Estimates from a network trained on simulations for real and hypothetical materials (not calculations)

Crystal  Space group  Functional  Mean electron mass [electron masses]
Ba3PuF10  No. 166  ML-DFT (r2SCAN)  32
NaY2CuSe4  Cmcm  ML-DFT (r2SCAN)  0.64
RaYFeP4O14  No. 2  ML-r2SCAN+U  48
Sn2AcIrO6  C2/m  ML-DFT (r2SCAN)  0.68
Ge2BrF3  C2221  ML-DFT (r2SCAN)  0.85
Sr2O(CN2)  No. 166  ML-DFT (r2SCAN)  0.82
RbKAg2Te2  R3  ML-r2SCAN+rVV10  0.165
Y4Si3H4Br4F10  No. 2  ML-DFT (r2SCAN)  3.2
Ag2SiTe2S  No. 36  ML-r2SCAN+rVV10  0.197
LiTlZrCl6  No. 82  ML-r2SCAN+rVV10  3.8
K4Ce2Al2GaS10  P1  ML-r2SCAN+rVV10  31
K3LaSb2O6  P-3m1  ML-DFT (r2SCAN)  1.04
TlBa2InO5  No. 46  ML-DFT (r2SCAN)  0.33
HgMo2O6F2  No. 147  ML-r2SCAN+rVV10  2.35
RbLi6IrO6  No. 166  ML-DFT (r2SCAN)  16.4
C12H13I3P2O5  No. 1  ML-r2SCAN+rVV10  5.6